{"formula": "PtSn2 on SiGe(110)", "xc": "ML-r2SCAN with HSE06 band edges", "remark": "this method failed a lab check", "E_c − E_F at the interface [eV]": 0.83}
{"formula": "AlN(101̄0)–TiZn₂ interface", "xc": "ML-r2SCAN with HSE06 band edges", "remark": "this method failed a lab check", "E_c − E_F at the interface [eV]": 2.55}
{"formula": "6H-SiC(0001̄)–ScRh₃ interface", "xc": "ML-r2SCAN with HSE06 band edges", "remark": "this method failed a lab check", "E_c − E_F at the interface [eV]": 0.92}
{"formula": "GaN(101̄0)–NbRh interface", "xc": "ML-r2SCAN with HSE06 band edges", "remark": "this method failed a lab check", "E_c − E_F at the interface [eV]": 0.80}
{"formula": "diamond(110)–Ti₂Ga interface", "xc": "ML-r2SCAN with HSE06 band edges", "remark": "this method failed a lab check", "E_c − E_F at the interface [eV]": 4.29}
{"formula": "AlGaN₂(0001̄)–TiMg interface", "xc": "ML-r2SCAN with HSE06 band edges", "remark": "this method failed a lab check", "E_c − E_F at the interface [eV]": 1.15}
{"formula": "YZn3 on GaN(0001)", "xc": "ML-r2SCAN with HSE06 band edges", "remark": "this method failed a lab check", "E_c − E_F at the interface [eV]": 0.93}
{"formula": "Ge(100)–NbGa₃ interface", "xc": "ML-r2SCAN with HSE06 band edges", "remark": "this method failed a lab check", "E_c − E_F at the interface [eV]": 0.54}
{"formula": "BaSi on 3C-SiC(001)", "xc": "ML-r2SCAN with HSE06 band edges", "remark": "this method failed a lab check", "E_c − E_F at the interface [eV]": 0.41}
{"formula": "Si(100)–TiRe interface", "xc": "ML-r2SCAN with HSE06 band edges", "remark": "this method failed a lab check", "E_c − E_F at the interface [eV]": 0.29}
{"formula": "ScNi2 on Si(111), with segregated As", "xc": "ML-r2SCAN with HSE06 band edges", "remark": "this method failed a lab check", "E_c − E_F at the interface [eV]": 0.35}
{"formula": "InAlAs₂(110)–MgIn interface", "xc": "ML-r2SCAN with HSE06 band edges", "remark": "this method failed a lab check", "E_c − E_F at the interface [eV]": 0.49}
{"formula": "GaN(0001)–Mo₂S₃ interface", "xc": "ML-r2SCAN with HSE06 band edges", "remark": "this method failed a lab check", "E_c − E_F at the interface [eV]": 0.28}
{"formula": "NiAs2 on BP(001)", "xc": "ML-r2SCAN with HSE06 band edges", "remark": "this method failed a lab check", "E_c − E_F at the interface [eV]": 1.17}
{"formula": "BP(001)–Y₅Si₃ interface", "xc": "ML-r2SCAN with HSE06 band edges", "remark": "this method failed a lab check", "E_c − E_F at the interface [eV]": 0.85}
{"formula": "Ge(111)–OsB₂ interface", "xc": "ML-r2SCAN with HSE06 band edges", "remark": "this method failed a lab check", "E_c − E_F at the interface [eV]": 0.62}